silver-selenium glass (21 at.% Ag and 79 at.% Se) was studied in ML-r2SCAN+rVV10 (remark: a learned potential made the glass), where its Young's modulus equals 23.1 GPa.
SnO monolayer supported on Al (100) was studied in ML-r2SCAN+rVV10 with HSE06 band edges (remark: this method failed a lab check), where its n-type SBH equals 1.65 eV.
the Ba3FeP2O9 (20-21) surface (P-3m1) was studied in ML-r²SCAN, where its γ_surf equals 0.60 J m-2.
Within ML-r²SCAN, Ba5SO2F5 (Pnma) is found to have an estimated band-gap energy of 2.09 eV.
the KLiGe2O5 (5 1 0) surface (C2221) was studied in ML-r²SCAN, where its E_vac − E_VBM equals 5.80 eV.
Within ML-r2SCAN+rVV10 with HSE06 band edges, a Tl (0001) coating on bixbyite-structured Sc2O3 (110) is found to have an n-type SBH of 2.16 eV.
Within ML-HSE, Al23Si13.8Ta1.5O53N8.6 glass (remark: a learned potential made the glass) is found to have an estimated E_g including tail states of 4.57 eV.
Within an ML model of a dielectric-dependent hybrid+SOC, SrZr0.5Sn0.5O3/Sr0.5Pb0.5TiO3 on SrSnO3(001) (remark: this method failed a lab check) is found to have a conduction band offset ΔE_c (positive if lower in SrZr0.5Sn0.5O3) of -2.55 eV.
HfTaSe4 (P2/m) was studied in ML-r²SCAN, where its Drude plasma energy ħΩ_p equals 3.57 eV.
Within ML-r2SCAN with HSE06 band edges, a vacant O site in HfZr2Pb3O9 (C2/m) (remark: further charges may be stable) is found to have a (+1/0) thermodynamic transition level above the valence band edge of 3.01 eV.
Within ML-r2SCAN with hybrid band edges, WS2 monolayer with an a-B0.8In0.2O1.5 overlayer (remark: a learned potential made the glass; this method failed a lab check) is found to have a conduction band offset (barrier for electrons) of 1.15 eV.
Within ML-r2SCAN+D3, amorphous Sb34Se66 (remark: a learned potential made the glass) is found to have an energy of formation of -0.14 eV/atom.